Estimates for ideal, clean interfaces

{"compound": "Sr₂PdO₃(001)/Ag₂O₃(110) interface", "method": "surrogate r²SCAN+rVV10", "separation work [J/m^2]": 2.2}
{"compound": "P-6m2 TaN(10-10) on P42/mnm TaO2(100)", "method": "surrogate r²SCAN+rVV10", "separation work [J/m^2]": 2.1}
{"compound": "Zr(0001)/TiB(101)", "method": "surrogate r²SCAN+rVV10", "remark": "this method has passed no lab check, and failed one on pairs that react", "ideal work of separation (W_sep) [J/m^2]": 4.8}
{"compound": "TiTc(111)/AlSb(111)A interface", "method": "surrogate r²SCAN+rVV10", "remark": "this method failed a lab check: work of separation", "separation work [J/m^2]": 3.9}
{"compound": "BeO(10-10)/AlNbO₄(20-1) interface", "method": "surrogate r²SCAN+rVV10", "separation work [J/m^2]": 0.6}
{"compound": "Fm-3m LaN(100) on R3m MoS2(0001)", "method": "surrogate r²SCAN+rVV10", "separation work [J/m^2]": 0.7}
{"compound": "NiB(010)/Pr(0001) interface", "method": "surrogate r²SCAN+rVV10", "separation work [J/m^2]": 2.8}
{"compound": "FePt(001)/Cu₂HgGeS₄(110) interface", "method": "surrogate r²SCAN+rVV10", "remark": "this method failed a lab check: work of separation", "separation work [J/m^2]": 2.6}
{"compound": "P63/mmc Mg(10-11) on Pbcn W2C(111)", "method": "surrogate r²SCAN+rVV10", "separation work [J/m^2]": 3}
{"compound": "Ge₄As₂Te₇(0001)/CaZn₂P₂(0001) interface", "method": "surrogate r²SCAN+rVV10", "separation work [J/m^2]": 0.5}
{"compound": "cubic La(110)/TiAl₃(001) interface", "method": "surrogate r²SCAN+rVV10", "separation work [J/m^2]": 2.3}
{"compound": "Cr₅B₃(112)/Ni(100) interface", "method": "surrogate r²SCAN+rVV10", "separation work [J/m^2]": 4.7}
{"compound": "Pbca PdS2(001) on Fm-3m CaS(100)", "method": "surrogate r²SCAN+rVV10", "separation work [J/m^2]": 0.6}
{"compound": "Pm-3m CoAl(110) on P63mc CdSe(11-20)", "method": "surrogate r²SCAN+rVV10", "remark": "this method failed a lab check: work of separation", "separation work [J/m^2]": 1.3}
{"compound": "Mo₃Ge(111)/Mo₂C(101) interface", "method": "surrogate r²SCAN+rVV10", "separation work [J/m^2]": 5.1}
{"compound": "HfIr₃(100)/LaCuO₃(01-12) interface", "method": "surrogate r²SCAN+rVV10", "separation work [J/m^2]": 6.2}
{"compound": "GdNbO₄(110)/BeO₂H₂(001) interface", "method": "surrogate r²SCAN+rVV10", "separation work [J/m^2]": 1.1}
{"compound": "P4/mmm PdHg(110) on P2/c ZnWO4(110)", "method": "surrogate r²SCAN+rVV10", "remark": "this method failed a lab check: work of separation", "separation work [J/m^2]": 0.8}
{"compound": "Nb₆C₅(021)/PtF₄(010) interface", "method": "surrogate r²SCAN+rVV10", "remark": "this method failed a lab check: work of separation", "separation work [J/m^2]": 4.6}
{"compound": "Pd₁₃Te₃(100)/Ti₈C₅(01-12) interface", "method": "surrogate r²SCAN+rVV10", "separation work [J/m^2]": 4}
{"compound": "Pnma IrGe(011) on P42/mnm TaO2(110)", "method": "surrogate r²SCAN+rVV10", "separation work [J/m^2]": 1.3}
{"compound": "P-62m Pd2Ge(11-21) on P63/mmc K3As(0001)", "method": "surrogate r²SCAN+rVV10", "remark": "this method failed a lab check: work of separation", "separation work [J/m^2]": 1}
{"compound": "Y₂BiO₂(001)/ZrGe(110) interface", "method": "surrogate r²SCAN+rVV10", "separation work [J/m^2]": 1.9}
{"compound": "Al(100)/LiPd(10-10) interface", "method": "surrogate r²SCAN+rVV10", "separation work [J/m^2]": 3.7}